Estimates, from a fitted model

# ML-estimated bandgap [eV]; ML-estimated linear thermal expansion coefficient [10⁻⁶/K]
Yb2SmInTe5 = 0.56, 14.9
Tl<sub>2</sub>InGaO<sub>4</sub> = 2.76, 9.6
ReOSe = 1.02, 7.5
SnNb1.96Ta0.04O6 = 2.43, 6.0
GdTa<sub>2</sub>BO<sub>8</sub> = 4.87, 5.4
V<sub>2</sub>SiO<sub>4</sub> = 2.40, 8.9
CsLaGe<sub>0.8</sub>Ti<sub>0.2</sub>S<sub>4</sub> = 2.80, 17.4
PrO12 = 2.29, 26.1
La<sub>8</sub>Zn<sub>12</sub>Ge<sub>17</sub>O<sub>58</sub> (No. 81) = 4.41, 7.1
Cr<sub>0.4</sub>Li<sub>0.6</sub>Se<sub>2</sub> = 0.96, 17.4
TlCrP<sub>2</sub>S<sub>7</sub> (No. 5) = 1.52, 17.4
Mg<sub>1.07</sub>Ga<sub>1.44</sub>Fe<sub>0.5</sub>O<sub>4</sub> = 2.73, 8.4
Ba<sub>2</sub>CdSb<sub>2</sub> = 0.75, 15.1
B<sub>0.95</sub>Si<sub>0.05</sub> = 1.98, 6.4
Yb<sub>2</sub>Co<sub>2</sub>O<sub>5</sub> = 2.79, 9.3
BaAlBH2O3 = 5.37, 13.8